Estimates, from a fitted model

ML-estimated volume per atom [Å^3]
H10MoN2O4, 8.4
SnEuTl2Te4, 34
SrNi3C4O12, 10.1
NaCrBr15Se2, 33
Bi2NiTa2CaO10, 12.8
AuBa3Cl3O3, 23
Co3HoB, 12.3
Hg6O2NaBrF4, 18.9
Mn3K2P4H4O16, 11.7
Au2Ba3Ge2, 30
monoclinic Cd7Ag2P8I6 (C2/m, #12), 27
RbH2, 21
La2ZrSe0.5S4.5, 22
tetragonal ScB2Os2 (I4/mmm, #139), 12.3
Al4CSCl6, 24
monoclinic La5KN2F10 (P2_1/c, #14), 16.3
AuHoAs2, 19.9
ZrSi2Os3, 14.6
V2TbLiK2O8, 15.1
BaZn0.16Pb1.84C2O6F2, 13.8
Li2TlSi3Ir2, 14.9
TeO5V, 13.2
Fe6P4H17S27, 17.0
monoclinic CrCuAs2O7 (P2_1, #4), 12.2
Rb4Cu2.4Au3.6S5, 28
GaCdLa3S7, 24
NaPrSe2, 27
MnP2N2O8, 13.3
Rb4ZrS4, 34
double perovskite BiKCs2Br6, 40
Zn4Rb4Br10O, 32
Pr2AlVO6, 11.4